Task: estimate the ML-r2SCAN meta-GGA result for the (01-12) facet of rhombohedral HgHf(BO3)2 (space group R-3, No. 148).
Answer: valence band maximum below the vacuum level 7.60 eV

Q: What does ML-r²SCAN with HSE06 band edges give for the Nb2Se3/AlAs (110) contact (remark: this method failed a lab check)?
A: The Ec − EF at the interface is 1.05 eV.